Estimates from a network trained on simulations for known or invented materials

The (100) surface plane of zinc sulfide (Zn32S31) in P-43m, No. 215 was studied in ML-DFT (r2SCAN), where its ionization potential equals 5.7 eV.

intermetallic DyCuZr (101) in Pnma, No. 62 was studied in an ML model of the study of adsorption in HSE06+D4 (starting from r2SCAN+rVV10's structures), where its adsorption energy of C by HSE06+D4 equals 0.8 eV.

Mg4Ni2SiO8 in I4/mmm, No. 139 was studied in ML-r2SCAN+U, where its bulk modulus equals 175 GPa.

a ScGe2(010)/LaP(100) stack was studied in ML-r2SCAN+rVV10 with HSE06 band edges (remark: this method failed a lab check), where its electron barrier equals -0.4 eV.

Mo3Nb on amorphous SiO2 was studied in ML-DFT (r2SCAN) (remark: a learned potential made the glass), where its unrelaxed work of separation equals 1.9 J/m².

The (210) surface plane of lithium neptunium plutonium sulfide (Li2NpPuS4) in P2/m, No. 10 was studied in ML-r2SCAN+rVV10, where its ionization potential equals 4.1 eV.

The (110) surface of BaY2PtO5 in P4/mbm (from the bulk band edges) was studied in ML-DFT (r2SCAN), where its ionization potential equals 2.8 eV.

Within ML-DFT (r2SCAN), intermetallic KSr8 in I4/mmm, No. 139 is found to have an energy of formation of 0.0 eV per atom.

Within an ML model of a dielectric-dependent hybrid with spin–orbit coupling, the BaTiO3/SrHfO3 heterojunction (substrate: SrTiO3(001)) (remark: this method failed a lab check) is found to have an electron barrier from the first layer into the second of 2.4 eV.

Within ML-DFT (r2SCAN), the dilute limit of Al doping in Co in P6_3/mmc, No. 194 is found to have a heat of solution from its element of -0.8 eV.

Zr27.7Mg13.6Si4.1O9.8N44.8 glass was studied in ML-r2SCAN+rVV10 (remark: a learned potential made the glass), where its density equals 4.7 g/cm³.

PtSiP (211) in Pbca, No. 61 was studied in ML-r2SCAN+rVV10, where its surface energy equals 1.8 J/m².

Within ML-BEEF-vdW, on RPBE's structures, the (116) surface plane of strontium platinum phosphide (Sr2Pt3P3) in Immm, No. 71 is found to have an adsorption energy of S by BEEF-vdW of -1.3 eV.

Within an ML model of a dielectric-dependent hybrid with spin–orbit coupling, the KTaO3/Ca0.5Pb0.5HfO3 heterojunction (substrate: KTaO3(001)) (remark: this method failed a lab check) is found to have a hole barrier from the first layer into the second of -1.2 eV.

the Gd3NbO7(010)/SrO2(001) interface was studied in ML-r2SCAN+rVV10 with HSE06 band edges (remark: 4f levels left out), where its valence offset (film less substrate) equals 0.2 eV.

LiGaSi4O10 in P2/c, No. 13 was studied in ML-DFT (r2SCAN) (remark: without LO-TO splitting), where its top optical phonon equals 1245 cm⁻¹.

bilayer CrNiTe2S6 was studied in ML-r2SCAN+rVV10 (remark: this method failed a lab check), where its work of separation equals 0.36 J/m².

Within ML-r2SCAN+rVV10 with HSE06 band edges, the Ga2AsP(112) [zincblende (110)]/In3PO7(11-20) (R3m) interface is found to have a valence offset (film less substrate) of 2.6 eV.

The (01-12) surface plane of titanium tantalum indium carbide (Ti3TaIn2C2) in P3m1, No. 156 was studied in ML-DFT (r2SCAN), where its surface energy equals 2.0 J/m².

Cu2Ge2S3 in I2_13, No. 199 was studied in ML-hybrid DFT (HSE06), where its predicted band gap equals 1.5 eV.

Within ML-DFT (r2SCAN), ScB2 in contact with ZnO(10-10) is found to have an interface energy of -1.9 J/m².

NbSn2 in contact with Ge(001) was studied in ML-DFT (r2SCAN), where its interface energy equals 0.9 J/m².

Within ML-DFT (r2SCAN), amorphous Fe90Ti10 oxide (remark: a learned potential made the glass) is found to have a static dielectric constant of 17.

Within ML-r2SCAN+rVV10, Ni(111) on SrF2(110) (fluorite structure) (remark: this method failed a lab check) is found to have a work of separation of 0.5 J/m².

Within ML-r2SCAN+rVV10 with HSE06 band edges, the Ag(001)/NaTaO3(120) (orthorhombic perovskite type) interface is found to have an electron barrier of 0.0 eV.

amorphous Ti58Ba26B16 oxide was studied in ML-r2SCAN with HSE06's shift (remark: a learned potential made the glass; this method failed a lab check), where its predicted Tauc gap equals 4.3 eV.

Within ML-RPBE, the (201) surface plane of thulium protactinium oxide (TmPaO4) in C2/m, No. 12 is found to have an adsorption energy of C by RPBE of 4.8 eV.

Within ML-DFT (r2SCAN), Tb2SeS2 in P-3m1, No. 164 (remark: without LO-TO splitting) is found to have a top optical phonon of 280 cm⁻¹.

Within ML-hybrid DFT (HSE06), substitutional fluorine on the cadmium site (FCd) in barium cadmium telluride (Ba2CdTe3) in Pnma, No. 62 (remark: further charges may be stable) is found to have a transition level above valence band (+1/0) of 0.5 eV.

Within ML-r2SCAN+U, calcium cadmium nickel fluoride (CaCdNiF6) in P-31c, No. 163 (remark: without LO-TO splitting) is found to have a top optical phonon of 477 cm⁻¹.

Substitutional aluminum on the hafnium site (AlHf) in KHfS2F in P2_1/m, No. 11 (in the growth environment that most promotes this defect) was studied in ML-r2SCAN with HSE06 band edges (remark: further charges may be stable), where its formation energy with Fermi level in mid gap equals 1.2 eV.

Within an ML model of the study of a defect (r2SCAN+rVV10, against HSE06's band edges, with one trapped carrier's self-interaction removed), substitutional arsenic on the selenium site (AsSe) in lithium neodymium selenide (LiNdSe2) in R-3m, No. 166 (remark: further charges may be stable) is found to have a defect's formation energy in mid-gap, under the growth that favours it of 1.2 eV.